formula; space group; system; method; remark; result
amorphous Si24Se25Te51; -; -; ML-r2SCAN+rVV10; a learned potential made the glass; energy of formation -0.09 eV atom⁻¹
Si(111)/Mo2B interface; -; -; ML-r2SCAN with HSE06 band edges; this method failed a lab check; electron barrier height 0.50 eV
junction between β-Al1.5In0.25Ga0.25O3 and β-Ga0.75Al1.25O3 (substrate: β-AlIn0.25Ga0.75O3(010)); -; -; an ML model of a dielectric-dependent hybrid + spin-orbit coupling; this method failed a lab check; hole barrier from β-Al1.5In0.25Ga0.25O3 into β-Al1.25Ga0.75O3 -0.14 eV
YBr; R-3m; (12-32) surface; ML-r2SCAN+rVV10; -; workfunction 3.44 eV
Sc3Li4SbS8; R-3m, #166; -; ML-r²SCAN; -; effective mass of holes 0.66 mₑ
InPd2Ce2; P21/c, #14; -; ML-r²SCAN; without LO-TO splitting; highest-frequency Γ mode without LO–TO splitting 162 cm⁻¹
amorphous Hf0.25Sb0.15Se0.6; -; -; ML-r2SCAN+rVV10; a learned potential made the glass; energy of formation -1.01 eV atom⁻¹
monolayer SnS on Re(10-10); -; -; ML-r2SCAN+rVV10 with HSE06 band edges; this method failed a lab check; electron barrier height 0.65 eV
amorphous Fe81Lu19 oxide; -; -; ML-r2SCAN+rVV10; a learned potential made the glass; elastic modulus 103 GPa
Ca6Ag5Au; Cmmm; (010) surface; ML-RPBE; -; H adsorption energy (RPBE) -0.26 eV
Pt(111)/BaCl2(001) junction; -; -; ML-r2SCAN+rVV10; this method failed a lab check; ideal work of separation 0.74 J/m²
Rb3GePSe7; P-1; F on Se's site; ML-HSE; further charges may be stable; trap level E_t − E_v (-/0) 1.39 eV